Neural-network predictions for possibly hypothetical materials

Within ML-r²SCAN+rVV10 with HSE06 band edges, P4/mmm TiAl(101) on P-4m2 CdZnTe2(100) [zincblende (110)] (remark: this method failed a lab check) is found to have a barrier height ΦBn of 0.3 eV.

fcc Al(110) on rhombohedral NaInS2(10-14), fit 2 was studied in ML-r²SCAN+rVV10 with HSE06 band edges (remark: this method failed a lab check), where its barrier height ΦBn equals 0.3 eV.

Within ML-r²SCAN+rVV10 with HSE06 band edges, bcc Cs(110) on cubic NaBr(100) (remark: this method failed a lab check) is found to have a barrier height ΦBn of 0.3 eV.

Within ML-r²SCAN+rVV10 with HSE06 band edges, tetragonal Sn(110) on c-BN(110) (remark: this method failed a lab check) is found to have a barrier height ΦBn of 2.7 eV.

Within ML-r²SCAN+rVV10 with HSE06 band edges, Im-3m W(110) on Fm-3m RbBr(100) (remark: this method failed a lab check) is found to have a barrier height ΦBn of 1.5 eV.

Within ML-r²SCAN+rVV10 with HSE06 band edges, α-Ga(001) on cubic CdSe(110), fit 3 (remark: this method failed a lab check) is found to have a barrier height ΦBn of 0.0 eV.

cubic ZrRu(110) on cubic MgAl2O4(110) was studied in ML-r²SCAN+rVV10 with HSE06 band edges (remark: this method failed a lab check), where its barrier height ΦBn equals 2.9 eV.

tetragonal V3B2(201) on orthorhombic SrZrO3(001), fit 2 was studied in ML-r²SCAN+rVV10 with HSE06 band edges (remark: this method failed a lab check), where its barrier height ΦBn equals 1.0 eV.

cubic Mo3Ge(100) on rhombohedral MgCN2(01-12) was studied in ML-r²SCAN+rVV10 with HSE06 band edges (remark: this method failed a lab check), where its barrier height ΦBn equals 2.0 eV.

Within ML-r²SCAN+rVV10 with HSE06 band edges, NiAs-type RhTe(10-10) on zinc-blende AlSb(110) (remark: this method failed a lab check) is found to have a barrier height ΦBn of 1.0 eV.

tetragonal CoSn2(110) on cubic CaO(100), fit 2 was studied in ML-r²SCAN+rVV10 with HSE06 band edges (remark: this method failed a lab check), where its barrier height ΦBn equals 2.5 eV.

Within ML-r²SCAN+rVV10 with HSE06 band edges, I4/mmm NbGa3(001) on Fm-3m ZrO2(111) (remark: this method failed a lab check) is found to have a barrier height ΦBn of 1.3 eV.

Within ML-r²SCAN+rVV10 with HSE06 band edges, orthorhombic TiSi(110) on orthorhombic GaO2H(100) (remark: this method failed a lab check) is found to have a barrier height ΦBn of 0.8 eV.

rhombohedral Sb(0001) on cubic CaS(100), fit 2 was studied in ML-r²SCAN+rVV10 with HSE06 band edges (remark: this method failed a lab check), where its barrier height ΦBn equals 2.1 eV.

orthorhombic V3B4(001) on kesterite Cu2ZnGeTe4(001) was studied in ML-r²SCAN+rVV10 with HSE06 band edges (remark: this method failed a lab check), where its barrier height ΦBn equals 0.0 eV.

Within ML-r²SCAN+rVV10 with HSE06 band edges, tetragonal Pt3Ge(101) on zinc-blende AlSb(110) (remark: this method failed a lab check) is found to have a barrier height ΦBn of 0.9 eV.

hexagonal Ti5Si3(10-10) on rhombohedral InSe(0001) was studied in ML-r²SCAN+rVV10 with HSE06 band edges (remark: this method failed a lab check), where its barrier height ΦBn equals 0.7 eV.

Within ML-r²SCAN+rVV10 with HSE06 band edges, hexagonal NbN(10-10) on tetragonal LaCuOS(001) (remark: this method failed a lab check) is found to have a barrier height ΦBn of 2.5 eV.

cubic LaPb3(100) on trigonal CaSb2O6(10-12) was studied in ML-r²SCAN+rVV10 with HSE06 band edges (remark: this method failed a lab check), where its barrier height ΦBn equals 0.3 eV.

P63/mmc C(0001) on Pnma SnS(100) was studied in ML-r²SCAN+rVV10 with HSE06 band edges (remark: this method failed a lab check), where its barrier height ΦBn equals 0.9 eV.

Within ML-r²SCAN+rVV10 with HSE06 band edges, β′-NbRu(111) on rhombohedral NiBr2(0001) (remark: this method failed a lab check) is found to have a barrier height ΦBn of 1.0 eV.

P63/mmc Ru(0001) on C2/c SrAl4O7(100) was studied in ML-r²SCAN+rVV10 with HSE06 band edges (remark: this method failed a lab check), where its barrier height ΦBn equals 2.0 eV.

Pnma Co2Si(001) on R-3 In6WO12(11-20) was studied in ML-r²SCAN+rVV10 with HSE06 band edges (remark: this method failed a lab check), where its barrier height ΦBn equals 0.4 eV.

fcc Cu(100) on trirutile MgTa2O6(101) was studied in ML-r²SCAN+rVV10 with HSE06 band edges (remark: this method failed a lab check), where its barrier height ΦBn equals 0.8 eV.